Predictions of a model fitted to DFT for possibly hypothetical materials

With ML-r2SCAN, we obtain for Ni2Si on F-terminated diamond(110) an interface energy of -2.8 J/m².

With ML-r2SCAN, we obtain for Ti5Ge3 on AlSb(001) an interface energy of 1.0 J/m².

Calculations on VNi2Ga on GaSb(001) with ML-r2SCAN yield an interface energy of 0.8 J/m².

Calculations on TiCr2 on CdTe(001) with ML-r2SCAN yield an interface energy of 0.7 J/m².